Machine-learning estimates for known or invented materials (not first-principles results):

ML-DD-RSH-CAM run on Li3(CO3)F (space group R-3c), V_F defect (remark: further charges may be stable) finished: ε(0/−1) − E_v = 9.22 eV